Estimates, from a fitted model

ML-estimated band gap [electron volts]:
Tm2ZrSe5 (Pnma), 1.0
Ta3TlFeCl11, 1.3
CdCaO3, 3.2
GaAs0.07Sb0.93, 0.66
Ba2ZnN3, 1.0
Rb2SnI3Cl3, 1.9
RbSnI1.91Br1.09, 1.6
Ce15Cl8N25, 2.1
Sn0.9977Bi0.0023O2, 3.8
ZrSe0.08S1.92, 1.7
AlGeTe, 1.5
Sr2CdSe3, 2.6
Ba5Ho2C5O15F6, 6.5
Pr2NiS4, 1.3
LiB0.36Al0.09Se0.35S0.2, 3.1
Mn2TaO3(PO4) (Cm), 3.6
ordered Hg0.8Cd0.2Te0.8Se0.2, 0.21
KBe2P3O10, 7.9
Mg3MoO6, 3.2
In0.9985Ce0.0015AlO3, 4.3
Tl3Nb2AsS11, 1.7
SnC8O6, 3.3
BaLi2S4Si, 4.2
ZrNb3ZnGaO8, 1.2